These calculated values have been blurred a little, so none is exact

Task: estimate the approximate r2SCAN meta-GGA result for migration of the Co interstitial in 3C-SiC (q=+1, unpaired electrons: 2).
Answer: barrier to long-range migration in three dimensions 2.45 eV